ML-DFT-r2SCAN gives AlInCaSe<sub>4</sub> (space group I-4) a mean sound velocity v<sub>m</sub> of 1.65 km/s.

ML-r²SCAN+rVV10 predicts that TiTa<sub>2</sub>S<sub>7</sub> (space group C2/m) has a mean sound velocity v<sub>m</sub> of 2.44 km/s.

ML-DFT-r2SCAN gives CaLaIn8Ni2 (space group P6/mmm) a mean sound velocity v<sub>m</sub> of 1.98 km/s.

ML-DFT-r2SCAN gives Ca<sub>12</sub>Ti (space group P3m1) a mean sound velocity v<sub>m</sub> of 2.70 km/s.

ML-DFT-r2SCAN predicts that Co<sub>12</sub>CeB<sub>6</sub> (space group R-3m) has a mean sound velocity v<sub>m</sub> of 4.35 km/s.

ML-DFT-r2SCAN gives Ba<sub>2</sub>CaB<sub>2</sub>O<sub>6</sub> (space group C2/m) a mean sound velocity v<sub>m</sub> of 3.24 km/s.

ML-r²SCAN+rVV10 predicts that Li<sub>16</sub>H<sub>8</sub>Cl<sub>2</sub>N<sub>6</sub>NiO<sub>4</sub> (space group P-1) has a mean sound velocity v<sub>m</sub> of 3.46 km/s.

ML-DFT-r2SCAN gives Ni<sub>2</sub>BaSb<sub>2</sub> (space group P4/nmm) a mean sound velocity v<sub>m</sub> of 2.38 km/s.

ML-DFT-r2SCAN predicts that Ru<sub>6</sub>Zr<sub>2</sub>C (space group Fm-3m) has a mean sound velocity v<sub>m</sub> of 3.81 km/s.

ML-DFT-r2SCAN gives Ir<sub>9</sub>Hf<sub>2</sub>Mg (space group P4/mmm) a mean sound velocity v<sub>m</sub> of 2.98 km/s.

ML-r²SCAN+rVV10 predicts that Pr<sub>3</sub>CBr<sub>5</sub> (space group C2/m) has a mean sound velocity v<sub>m</sub> of 1.80 km/s.

ML-DFT-r2SCAN gives Al<sub>2</sub>AuLi (space group Fm-3m) a mean sound velocity v<sub>m</sub> of 2.38 km/s.

ML-DFT-r2SCAN predicts that Mg6BSb2 (space group P-62m) has a mean sound velocity v<sub>m</sub> of 3.24 km/s.

ML-DFT-r2SCAN predicts that Sn<sub>4</sub>AuPd (space group P4/mmm) has a mean sound velocity v<sub>m</sub> of 1.30 km/s.

ML-r²SCAN+U predicts that AlNiBa<sub>2</sub>O<sub>6</sub> (space group C2/m) has a mean sound velocity v<sub>m</sub> of 3.21 km/s.

ML-DFT-r2SCAN gives Ta4Al6Ir2Pt3 (space group C2/m) a mean sound velocity v<sub>m</sub> of 2.99 km/s.

ML-DFT-r2SCAN predicts that Mg<sub>4</sub>Na<sub>2</sub>Te<sub>3</sub> (space group C2/m) has a mean sound velocity v<sub>m</sub> of 2.08 km/s.

ML-r²SCAN+U predicts that NiSrV2O6 (space group Cm) has a mean sound velocity v<sub>m</sub> of 3.93 km/s.

ML-DFT-r2SCAN predicts that Ir<sub>6</sub>Ni<sub>17</sub>Co<sub>38</sub>Y<sub>16</sub> (space group I-43m) has a mean sound velocity v<sub>m</sub> of 2.70 km/s.

ML-DFT-r2SCAN gives Rb4Re2O9 (space group P21) a mean sound velocity v<sub>m</sub> of 1.65 km/s.

ML-DFT-r2SCAN gives CuGa<sub>6</sub>Sc<sub>8</sub>Ge (space group Amm2) a mean sound velocity v<sub>m</sub> of 3.65 km/s.

ML-r²SCAN+rVV10 predicts that tetraindium tritelluride (In<sub>4</sub>Te<sub>3</sub>) (space group Pnnm) has a mean sound velocity v<sub>m</sub> of 1.86 km/s.

ML-DFT-r2SCAN gives FrH<sub>2</sub>F<sub>3</sub> (space group P2<sub>1</sub>2<sub>1</sub>2<sub>1</sub>) a mean sound velocity v<sub>m</sub> of 1.27 km/s.

ML-r²SCAN+rVV10 gives Sn<sub>5</sub>ZnSe<sub>6</sub> (space group C2/m) a mean sound velocity v<sub>m</sub> of 2.35 km/s.

ML-DFT-r2SCAN predicts that Ni<sub>8</sub>Ag<sub>5</sub> (space group I-43m) has a mean sound velocity v<sub>m</sub> of 2.65 km/s.

ML-DFT-r2SCAN predicts that Al<sub>2</sub>IrHf (space group Cmcm) has a mean sound velocity v<sub>m</sub> of 2.92 km/s.

ML-r²SCAN+rVV10 predicts that TiCs<sub>2</sub>Br<sub>2</sub>Cl<sub>2</sub>F<sub>2</sub> (space group C2/m) has a mean sound velocity v<sub>m</sub> of 1.65 km/s.

ML-r²SCAN+rVV10 gives Ba<sub>6</sub>Ge<sub>2</sub>In (space group C2/m) a mean sound velocity v<sub>m</sub> of 1.64 km/s.

ML-DFT-r2SCAN gives SrMgSi2 (space group Pmn21) a mean sound velocity v<sub>m</sub> of 3.99 km/s.

ML-DFT-r2SCAN predicts that Cr2Co5AlB2 (space group P4/mbm) has a mean sound velocity v<sub>m</sub> of 4.75 km/s.

ML-r²SCAN+U gives Ta<sub>7</sub>P<sub>6</sub>O<sub>24</sub> (space group P-1) a mean sound velocity v<sub>m</sub> of 2.82 km/s.

ML-DFT-r2SCAN gives Sn<sub>4</sub>Cu<sub>2</sub>Sc<sub>3</sub> (space group Amm2) a mean sound velocity v<sub>m</sub> of 2.75 km/s.